a-S-As-Sb (30 at.% As and 10 at.% Sb, balance S) / ML-r2SCAN+rVV10 (remark: a learned potential made the glass) / per-atom formation energy -0.1 eV/atom
amorphous Ga59Si41 oxide / ML-r2SCAN+rVV10 (remark: a learned potential made the glass) / per-atom formation energy -2.4 eV/atom
a-Si0.6Y0.28Hf0.12O1.86 / ML-r2SCAN+rVV10 (remark: a learned potential made the glass) / per-atom formation energy -3.3 eV/atom
a-Hf0.5La0.4Si0.1O1.8 / ML-r2SCAN+rVV10 (remark: a learned potential made the glass) / per-atom formation energy -3.7 eV/atom
a-Si0.91Hf0.09Ox / ML-r2SCAN+rVV10 (remark: a learned potential made the glass) / per-atom formation energy -3.0 eV/atom
a-Sb0.69H0.31 (2.253 g/cm3) / ML-r2SCAN+rVV10 (remark: a learned potential made the glass) / per-atom formation energy 0.2 eV/atom
amorphous Al52Hf41Ba7 oxide / ML-r2SCAN+rVV10 (remark: a learned potential made the glass) / per-atom formation energy -3.5 eV/atom
a-S0.53Se0.37Sb0.1 / ML-r2SCAN+rVV10 (remark: a learned potential made the glass) / per-atom formation energy 0.1 eV/atom
amorphous Mo66W19Al15 oxide / ML-r2SCAN+rVV10 (remark: a learned potential made the glass) / per-atom formation energy -2.3 eV/atom
a-In0.38Sn0.27Ga0.21W0.14O1.85 / ML-r2SCAN+rVV10 (remark: a learned potential made the glass) / per-atom formation energy -1.9 eV/atom
a-Ga0.56Sr0.44O1.28 / ML-r2SCAN+rVV10 (remark: a learned potential made the glass) / per-atom formation energy -2.5 eV/atom
a-S0.49Te0.29Sn0.22 / ML-r2SCAN+rVV10 (remark: a learned potential made the glass) / per-atom formation energy -0.1 eV/atom
amorphous Ag5Se58Te37 / ML-r2SCAN+rVV10 (remark: a learned potential made the glass) / per-atom formation energy 0.1 eV/atom
amorphous Al59Zr33Hf8 oxide / ML-r2SCAN+rVV10 (remark: a learned potential made the glass) / per-atom formation energy -3.4 eV/atom
a-Se0.66Ta0.17Ge0.13As0.04 / ML-r2SCAN+rVV10 (remark: a learned potential made the glass) / per-atom formation energy -0.5 eV/atom
amorphous aluminum zirconium silicon oxynitride (Zr/(Al+Zr+Si) = 0.2, Si/(Al+Zr+Si) = 0.19, N/(N+O) = 0.07) / ML-r2SCAN+rVV10 (remark: a learned potential made the glass) / per-atom formation energy -3.1 eV/atom
a-Sn0.63Zr0.37Ox / ML-r2SCAN+rVV10 (remark: a learned potential made the glass) / per-atom formation energy -2.4 eV/atom
a-Si0.52Hf0.44Mg0.04O1.96 / ML-r2SCAN+rVV10 (remark: a learned potential made the glass) / per-atom formation energy -3.3 eV/atom
a-Te0.57In0.43O1.78 / ML-r2SCAN+rVV10 (remark: a learned potential made the glass) / per-atom formation energy -1.4 eV/atom
a-Hf0.46Al0.28La0.26O1.73 / ML-r2SCAN+rVV10 (remark: a learned potential made the glass) / per-atom formation energy -3.6 eV/atom
a-Te0.5Ge0.31As0.19 / ML-r2SCAN+rVV10 (remark: a learned potential made the glass) / per-atom formation energy 0.1 eV/atom
amorphous aluminum silicon boron oxynitride (Si/(Al+Si+B) = 0.36, B/(Al+Si+B) = 0.22, N/(N+O) = 0.37) / ML-r2SCAN+rVV10 (remark: a learned potential made the glass) / per-atom formation energy -2.2 eV/atom
Ba0.95Ga0.05 amorphous alloy / ML-r2SCAN+rVV10 (remark: a learned potential made the glass) / per-atom formation energy -0.1 eV/atom
a-In0.84W0.1Zr0.06O1.68 / ML-r2SCAN+rVV10 (remark: a learned potential made the glass) / per-atom formation energy -2.0 eV/atom
a-SnZnInOx (Sn:Zn:In = 60:31:9) / ML-r2SCAN+rVV10 (remark: a learned potential made the glass) / per-atom formation energy -1.7 eV/atom
amorphous Si53Cu47 oxynitride with 80% N / ML-r2SCAN+rVV10 (remark: a learned potential made the glass) / per-atom formation energy -1.0 eV/atom
a-Sc0.49Hf0.44Y0.07O1.72 / ML-r2SCAN+rVV10 (remark: a learned potential made the glass) / per-atom formation energy -3.8 eV/atom
amorphous Nb86Ti14 oxide / ML-r2SCAN+rVV10 (remark: a learned potential made the glass) / per-atom formation energy -2.9 eV/atom
a-Ni0.44Si0.26N0.2Sr0.1 (2.788 g/cm3) / ML-r2SCAN+rVV10 (remark: a learned potential made the glass) / per-atom formation energy -0.4 eV/atom
a-Si0.82Mg0.18O1.82 / ML-r2SCAN+rVV10 (remark: a learned potential made the glass) / per-atom formation energy -3.0 eV/atom
a-Mg-H (20 at.% H, balance Mg, 2.253 g/cm3) / ML-r2SCAN+rVV10 (remark: a learned potential made the glass) / per-atom formation energy 0.1 eV/atom
a-Si0.33As0.31Te0.25Se0.11 / ML-r2SCAN+rVV10 (remark: a learned potential made the glass) / per-atom formation energy 0.0 eV/atom